| Compound | Symmetry | System | Theory | Remark | Result |
|---|---|---|---|---|---|
| a-Se<sub>0.4</sub>Sb<sub>0.32</sub>Ga<sub>0.15</sub>Ge<sub>0.13</sub> | - | - | ML-r2SCAN+D3 | a learned potential made the glass | estimated band gap excluding tail states 1.27 eV |
| a-Sr<sub>0.47</sub>Y<sub>0.3</sub>Hf<sub>0.23</sub>O<sub>1.38</sub> | - | - | ML-r2SCAN+rVV10 | a learned potential made the glass | per-atom formation energy -3.49 eV per atom |
| (0001)-oriented Y<sub>5</sub>Ir<sub>3</sub> surface | P6<sub>3</sub>/mcm | - | ML-r2SCAN meta-GGA | - | WF 2.84 eV |
| Bi2Si4O11 | C2/c | - | ML-r2SCANh | - | high-frequency dielectric constant ε<sub>∞</sub> 3.11 |
| AgAsS<sub>2</sub>O<sub>8</sub> | R-3 | - | ML-r2SCAN meta-GGA | - | mean linear CTE at 300 K 21.5 ppm/K |
| NaTaN2 | Fd-3m | La on Na's site | ML-DD-RSH-CAM | further charges may be stable | transition level ε(0/−) measured from the VBM 2.12 eV |
| (100)-oriented Sr<sub>3</sub>PdWO<sub>6</sub> surface | C2/c | from the bulk band edges | ML-r2SCAN meta-GGA | - | ionization potential 2.47 eV |
| (113)-oriented Sr<sub>2</sub>CaLaIr surface | P4/mmm | - | ML-r2SCAN meta-GGA | - | E<sub>surf</sub> 0.55 J m⁻² |